These calculated values have been blurred a little, so none is exact.

Entry for Si in place of Ga or In at the interface of In0.5Ga0.5P on GaAs(001) (1.56×10¹⁴ per cm²): approximate hybrid DFT (HSE06) partition energy E_part (in In0.5Ga0.5P − in GaAs) = about -0.15 eV.
What does approximate hybrid DFT (HSE06) give for the solute partitioning energy from germanium into GaAs of the GaAs/Ge(110) interface containing Na interstitials (at a coverage of 1.46 × 10¹⁴ atoms cm⁻²)? about 0.02 eV.
At the approximate hybrid DFT (HSE06) level, the partition energy E_part (in In0.5Ga0.5P − in GaAs) for Bi replacing As or P at the interface of In0.5Ga0.5P grown on GaAs(001) (at a coverage of 1.56 × 10¹⁴ atoms cm⁻²) is 0.17 eV.
Note on the Si0.5Ge0.5/Si(111) heterojunction with Sb on an interfacial Ge or Si site (at a coverage of 1.95 × 10¹⁴ atoms cm⁻²) (remark: the alloy is an ordered stand-in): solute partitioning energy from silicon into Si0.5Ge0.5 with approximate hybrid DFT (HSE06) is about 0.02 eV.
System: Mn replacing Al or Ga at the interface of AlN grown on GaN(0001) (at a coverage of 2.85 × 10¹⁴ atoms cm⁻²) (remark: a nearly equal site gives another shift); functional: approximate DFT (r2SCAN); partition energy E_part (in AlN − in GaN): about 0.0 eV.
For reference, the approximate hybrid DFT (HSE06) partition energy E_part (in In0.5Al0.5As − in In0.5Ga0.5As) for sulfur substituted for arsenic at the interface of In0.5Al0.5As grown on In0.5Ga0.5As(001) (at a coverage of 1.44 × 10¹⁴ atoms cm⁻²) is about 0.02 eV.
For the Si0.5Ge0.5/Si(111) heterojunction with Se on an interfacial Ge or Si site (at a coverage of 1.95 × 10¹⁴ atoms cm⁻²) (remark: the alloy is an ordered stand-in), the approximate hybrid DFT (HSE06) solute partitioning energy from silicon into Si0.5Ge0.5 is about 0.07 eV.
Density functional theory with approximate DFT (r2SCAN) puts the partitioning energy (bulk Ge minus bulk Si) for Ga in place of Ge or Si at the interface of Ge on Si(111) (1.95×10¹⁴ per cm²) at -0.6 eV.
Density functional theory with approximate hybrid DFT (HSE06) puts the partition energy E_part (in AlAs − in GaAs) for nitrogen substituted for arsenic at the interface of AlAs grown on GaAs(001) (at a coverage of 1.56 × 10¹⁴ atoms cm⁻²) at -1.15 eV.
At the approximate hybrid DFT (HSE06) level, the solute partitioning energy from silicon into Si0.5Ge0.5 for the Si0.5Ge0.5/Si(111) heterojunction with Tl on an interfacial Ge or Si site (at a coverage of 1.95 × 10¹⁴ atoms cm⁻²) (remark: the alloy is an ordered stand-in) is -0.23 eV.
Question: For In in place of Ge or Si at the interface of Si0.5Ge0.5 on Si(111) (1.95×10¹⁴ per cm²) (remark: the alloy is an ordered stand-in), what is the solute partitioning energy from silicon into Si0.5Ge0.5 in approximate DFT (r2SCAN)? Answer: about -0.20 eV.
